# Approximate values from a learned model for real and hypothetical materials (not simulated directly)

Compound & Symmetry & System & Functional & Remark & Result \\
\hline
CrP$_{2}$/Si(110) interface, with Y segregated at the interface & - & - & ML-r²SCAN with HSE06 band edges & this method failed a lab check & n-type SBH 0.30 eV \\
TiAl(101) on a Pt$_{2}$Si(101) substrate & - & - & ML-r²SCAN+rVV10 & this method failed a lab check & work of separation W$_{sep}$ 3.51 J/m2 \\
Ba$_{4}$NiSe$_{5}$ & I4/m, tetragonal & - & ML-HSE06 & - & predicted E$_{gap}$ 1.74 eV \\
Cs2BiCu3S4 & P213 & - & ML-r²SCAN+rVV10 & - & bulk modulus K 21.2 GPa \\
Sr$_{4}$GeOsO$_{8}$ & Cmmm, orthorhombic & - & ML-HSE06 & - & predicted E$_{gap}$ 1.72 eV \\
AgNi/a-HfSiO$_{4}$ interface & - & - & ML-r2SCAN & a learned potential made the glass & rigid work of separation 0.37 J/m2 \\
Ba$_{3}$Ta$_{2}$O$_{9}$ & R-3c, rhombohedral & - & ML-HSE06 & - & hole eff. mass 3.3 m0 \\
amorphous Fe64P20Si16 & - & - & ML-r2SCAN & a learned potential made the glass & gravimetric density 6.58 g/cm3 \\
RbSe4 & Pbcm & neutral Se vacancy, Se-rich & ML-HSE06 & - & formation energy E$_{f}$ 0.43 eV \\
ThPt2Al4 & Imm2 & (100) surface & ML-r2SCAN & - & γ$_{surf}$ 1.57 J/m2 \\
YAlPO$_{x}$ glass (Y:Al:P = 65:23:12) & - & - & ML-r²SCAN+rVV10 & a learned potential made the glass & formation energy relative to the pure elements -3.58 eV per atom \\
Ge–Sb–Se glass (9 at.% Ge, 7 at.% Sb and 84 at.% Se) & - & - & ML-r²SCAN+rVV10 & a learned potential made the glass & tensile modulus 13.4 GPa \\
SrCaCoF$_{6}$ & P-31c, trigonal & evaluated at temperature T = 300 K & ML-r²SCAN+U & - & monoisotopic lattice thermal conductivity 2.92 W/m·K \\
BiInTe$_{3}$ & Cmc2$_{1}$, orthorhombic & - & ML-r²SCAN and r²SCAN+rVV10 & - & static dielectric constant ε$_{0}$ 25.8 \\
CsNaLaTaO$_{5}$ & P4/nmm, tetragonal & - & ML-r²SCANh & - & ΔE$_{f}$ -2.99 eV per atom \\
Sc$_{3}$MoPt$_{4}$ & P4/mmm, tetragonal & - & ML-r2SCAN & - & shear modulus 59 GPa \\
Ga–Si–Te–S glass (9 at.% Ga, 22 at.% Si, 50 at.% Te and 19 at.% S) & - & - & ML-r²SCAN with HSE06's shift & a learned potential made the glass; this method failed a lab check & predicted Tauc-plot optical bandgap 1.16 eV \\
Co2LaAg & Fm-3m & - & ML-r2SCAN & - & electrical resistivity at 300 K 35.2 micro-ohm cm \\
Pt$_{2}$CoTeO$_{6}$ & R-3, rhombohedral & - & ML-r²SCAN+U & - & bulk modulus K 160 GPa \\
Ge–Sb–Te–Se glass (25 at.% Ge, 20 at.% Sb, 15 at.% Te and 40 at.% Se) & - & - & an ML model of a learned potential & - & specific mass 5.06 g/cm3 \\
Si-La-O-N glass (cation ratio Si:La = 83:17, N/(N+O) = 0.11) & - & - & ML-r2SCAN & a learned potential made the glass & energy of formation (E$_{form}$) -2.81 eV per atom \\
crystalline Mo$_{3}$Ni/a-Al$_{2}$O$_{3}$ interface & - & - & ML-r2SCAN & a learned potential made the glass; this method failed a lab check & Φ$_{m}$,eff 4.28 eV \\
Cu$_{3}$Mg & Pmmn, orthorhombic & (121) face & ML-r2SCAN & - & WF 4.29 eV \\
C$_{2}$Zr$_{4}$MgSn$_{3}$ & P-4m2, tetragonal & - & ML-r2SCAN & - & shear modulus 58 GPa \\